crystal; symmetry; case; method; remark; result
Ti3Pd7(31-1) surface; C2/m; -; ML-DFT-r2SCAN; -; surface formation energy 1.9 J m⁻²
Ge(SO4)2·2H2O; P21/c; temperature: 300; ML-DFT-r2SCAN; -; direction-averaged phonon thermal conductivity of the isotopically pure crystal at 300 K from the Boltzmann transport equation with r2SCAN 1.9 W/mK
LaPd2Au2Zn; Cmmm; -; ML-DFT-r2SCAN; -; free-carrier plasma frequency 4.9 eV
Ba2Ge5N8(010) surface; Pmn21; from the bulk band edges; ML-DFT-HSE06; -; valence band maximum below the vacuum level 4.5 eV
K8Ta6Te19; I4/m; -; ML-DFT-r2SCAN; without LO-TO splitting; maximum zone-center phonon frequency (no LO-TO splitting) 231 cm⁻¹
LaEr3S6; P21/m; -; ML-DFT-r2SCAN; -; optical permittivity ε_opt 6.3
YGe on AlGaN2(0001); -; -; ML-r2SCAN with HSE06 band edges; this method failed a lab check; n-type Schottky barrier height 1.3 eV
spinel ZnSc2O4; -; Ta-for-Sc substitution (TaSc), at the chemical potential limit most favorable to the defect; ML-r2SCAN with HSE06 band edges; further charges may be stable; E_form (EF at midgap) -1.2 eV
NbPd3 on diamond(001); -; -; ML-DFT-r2SCAN; -; interface energy 4.3 J m⁻²
junction between In0.5625Ga0.4375As0.3125P0.6875 and In0.1875Ga0.8125As0.3125P0.6875 on a (001) GaAs substrate; -; -; ML-HSE06 + SOC; this method failed a lab check; barrier height for electrons going from the first layer to the second layer 0.3 eV
SiGe(110)/Sm2O2Se(01-11) heterostructure, lattice match 2; -; -; ML-r2SCAN+rVV10 with HSE06 band edges; 4f levels left out; barrier height for holes going from the film to the substrate 1.6 eV
MnCrS4; C2/m; -; ML-DFT-HSE06; -; predicted bandgap 0.0 eV
Pnma LaScO3(100) on Pnnm FeP2(101); -; -; ML-r2SCAN+rVV10; this method failed a lab check; work per unit area to separate the interface into two free surfaces 1.6 J m⁻²
germanium selenide; I4/m; -; ML-r2SCAN+rVV10; without LO-TO splitting; maximum zone-center phonon frequency (no LO-TO splitting) 247 cm⁻¹
La3Hf2Fe5B4Pt; P4/mbm; -; ML-DFT-r2SCAN; -; bulk modulus 106 GPa
Fr2NiF5; P4/mmm; -; ML-r2SCAN+U and HSE06; -; εs 6.0
NiSi(001) covered by NiB(010); -; -; ML-r2SCAN+rVV10; this method failed a lab check; work per unit area to separate the interface into two free surfaces 2.9 J m⁻²
Tl/ZnO(0001) interface; -; -; ML-DFT-r2SCAN; -; interface energy 1.0 J m⁻²
MoGe2N4; P-3m1; neutral N vacancy, N-rich; ML-DFT-r2SCAN; -; defect formation energy 2.3 eV
interface between TiN(001) and valentinite-type Sb2O3(100); -; -; ML-r2SCAN+rVV10; this method failed a lab check; reversible work per unit area to separate the interface into two free surfaces 0.3 J m⁻²
a-SiLaAlON (31.1 at.% Si, 5 at.% La, 2.3 at.% Al, 38.8 at.% O and 22.8 at.% N); -; -; ML-DFT-r2SCAN; a learned potential made the glass; formation energy -2.3 eV/atom
Sr7W4O19; C2/m; Nb-for-W substitution (NbW); an ML model of the study of a defect (r2SCAN, against HSE06's band edges); further charges may be stable; formation energy of the defect with the Fermi level at mid-gap, under growth conditions that favour it 0.6 eV
I41md TaP(001) on Fd-3m Si(100), fit 2; -; -; ML-r2SCAN+rVV10; this method failed a lab check; work per unit area to separate the interface into two free surfaces 3.8 J m⁻²
WPd5Au4; P4/mmm; -; ML-DFT-r2SCAN; -; free-carrier plasma frequency 5.5 eV